{"compound": "yttrium cyanamide (Y₂(CN₂)₃)", "space_group": "No. 167", "system": "Sn-for-N substitution", "method": "ML-r2SCAN with HSE06 band edges", "remark": "further charges may be stable", "transition level above valence band (0/-1) [eV]": 3.1}
{"compound": "CaSiB₂O₆", "space_group": "No. 148", "system": "N-for-O substitution", "method": "ML-HSE06 hybrid DFT", "remark": "further charges may be stable", "transition level above valence band (0/-1) [eV]": 3.4}
{"compound": "Tl₆Rb₄S₅", "space_group": "No. 15", "system": "vacancy on the S sublattice", "method": "ML-r2SCAN with HSE06 band edges", "remark": "further charges may be stable", "transition level above valence band (0/-1) [eV]": 1.7}
{"compound": "InScTe₃", "space_group": "No. 36", "system": "Zr-for-Sc substitution", "method": "ML-r2SCAN+rVV10 with HSE06 band edges", "remark": "further charges may be stable", "transition level above valence band (0/-1) [eV]": 1.0}
{"compound": "Zn₁₅Te₂SeS₁₂", "space_group": "No. 164", "system": "vacancy on the Zn sublattice", "method": "ML-HSE06 hybrid DFT", "remark": "further charges may be stable", "transition level above valence band (0/-1) [eV]": 0.2}
{"compound": "sodium cuprate(III) (NaCuO₂)", "space_group": "No. 12", "system": "vacancy on the O sublattice", "method": "ML-r2SCAN with HSE06 band edges", "remark": "further charges may be stable", "transition level above valence band (0/-1) [eV]": 2.0}
{"compound": "NaFeO2", "space_group": "R-3m", "system": "Ho on Na's site", "method": "ML-r2SCAN with HSE06 band edges", "remark": "further charges may be stable; 4f levels left out", "transition level above valence band (0/-1) [eV]": 3.2}
{"compound": "Ba(OH)I", "space_group": "Pnma", "system": "K on Ba's site", "method": "ML-r2SCAN+rVV10 with HSE06 band edges", "remark": "further charges may be stable", "transition level above valence band (0/-1) [eV]": 1.2}
{"compound": "Zn₂CdSe₃", "space_group": "No. 9", "system": "Se-on-Zn antisite", "method": "ML-r2SCAN with HSE06 band edges", "remark": "further charges may be stable", "transition level above valence band (0/-1) [eV]": 1.7}
{"compound": "BeZnSi₂N₄", "space_group": "No. 82", "system": "Al-for-Si substitution", "method": "ML-r2SCAN with HSE06 band edges", "remark": "further charges may be stable", "transition level above valence band (0/-1) [eV]": 0.9}
{"compound": "SiSeS", "space_group": "No. 12", "system": "Mn-for-Si substitution", "method": "ML-r2SCAN+rVV10 with HSE06 band edges", "remark": "further charges may be stable", "transition level above valence band (0/-1) [eV]": 1.5}
{"compound": "TiGeO₄", "space_group": "No. 65", "system": "N-for-O substitution", "method": "ML-r2SCAN with HSE06 band edges", "remark": "further charges may be stable", "transition level above valence band (0/-1) [eV]": 1.4}
{"compound": "GaS", "space_group": "R-3m", "system": "Bi on S's site", "method": "ML-r2SCAN+rVV10 with HSE06 band edges", "remark": "further charges may be stable", "transition level above valence band (0/-1) [eV]": 0.7}
{"compound": "CaSrTi₂O₆", "space_group": "No. 148", "system": "N-for-O substitution", "method": "ML-HSE06 hybrid DFT", "remark": "further charges may be stable", "transition level above valence band (0/-1) [eV]": 2.0}
{"compound": "Ca₆Sb₂AsP", "space_group": "No. 14", "system": "Fe-for-Ca substitution", "method": "ML-r2SCAN+rVV10 with HSE06 band edges", "remark": "further charges may be stable", "transition level above valence band (0/-1) [eV]": 1.5}
{"compound": "SnMgAg₂S₄", "space_group": "No. 82", "system": "Mg-on-Sn antisite", "method": "ML-r2SCAN with HSE06 band edges", "remark": "further charges may be stable", "transition level above valence band (0/-1) [eV]": 0.6}
{"compound": "Li2CdSiTeS3", "space_group": "Cm", "system": "N on Te's site", "method": "ML-r2SCAN+rVV10 with HSE06 band edges", "remark": "further charges may be stable", "transition level above valence band (0/-1) [eV]": 0.5}
{"compound": "zinc-blende aluminium nitride", "system": "Si-for-N substitution", "method": "ML-HSE06 hybrid DFT", "remark": "further charges may be stable", "transition level above valence band (0/-1) [eV]": 3.1}
{"compound": "cadmium(II) selenide (CdSe)", "space_group": "No. 216", "system": "Y-for-Se substitution", "method": "ML-r2SCAN+rVV10 with HSE06 band edges", "remark": "further charges may be stable", "transition level above valence band (0/-1) [eV]": 1.6}
{"compound": "Ga4SiO8", "space_group": "C2/m", "system": "Mn on Si's site", "method": "ML-DD-RSH-CAM", "remark": "further charges may be stable", "transition level above valence band (0/-1) [eV]": 3.2}
{"compound": "kesterite-type ZnCu₂GeTe₄", "system": "Li-for-Zn substitution", "method": "ML-HSE06 hybrid DFT", "remark": "further charges may be stable", "transition level above valence band (0/-1) [eV]": 0.0}
{"compound": "carborundum (SiC)", "space_group": "No. 156", "system": "B-for-C substitution", "method": "ML-r2SCAN with HSE06 band edges", "remark": "further charges may be stable", "transition level above valence band (0/-1) [eV]": 0.9}
{"compound": "Ga3AlAs4", "space_group": "P-43m", "system": "Mn on Ga's site", "method": "ML-HSE06 hybrid DFT", "remark": "further charges may be stable", "transition level above valence band (0/-1) [eV]": 0.1}
{"compound": "Be₄LiP₃", "space_group": "No. 63", "system": "interstitial H atom", "method": "ML-HSE06 hybrid DFT", "remark": "further charges may be stable", "transition level above valence band (0/-1) [eV]": 1.0}